Estimates, from a fitted model

# ML-estimated bulk modulus [GPa]; ML-estimated point of fusion [K]; ML-estimated total thermal conductivity [W/(cm K)]
Co1 F1 K1 O4 Te1 | 57 1300 0.0217
Ca1 O6 Zr2 | 155 2300 0.0409
In2 O7 Ti2 | 207 1800 0.0246
Ce1 O6 | 27.3 670 0.0247
Hg3 K6 Mn2 O10 | 50 1000 0.0130
NaZnH3 (Pnma) | 21.8 500 0.0210
C2 Mo3 (Pnma, orthorhombic) | 330 2600 0.237
Al1 B1 Ti2 | 136 1900 0.325
Os2N | 387 2200 0.389
Ir₀.₃Rh₀.₇ | 295 2200 1.43
O2 Sc2 Se1 | 128 2100 0.070
Ni₀.₈₄Zn₀.₁₆ | 171 1400 0.79
Zn₀.₈₅Fe₀.₁₅Se | 60 1500 0.0365
Gd3 O10 | 110 1600 0.0286
Ba₂YZn₀.₇₅Cu₂.₂₅O₆.₈₅ | 105 1700 0.0247
Ag6 O8 S1 Sn1 | 82 1000 0.0110
Ca2CuGe2O7 | 90 1600 0.0307
O6 P2 Sn1 (Pnma, orthorhombic) | 37.3 870 0.0258
I1 O4 Rh1 Si1 Sr1 | 69 1500 0.0232
Ir2 S7 Yb2 | 93 1700 0.0484
H2 O2 Sr1 | 31.8 1000 0.081
CsTa3 | 56 1700 0.113
Fe6 Ge4 Pt1 | 161 1300 0.058
Co0.3Rh2.7O4 | 219 1700 0.095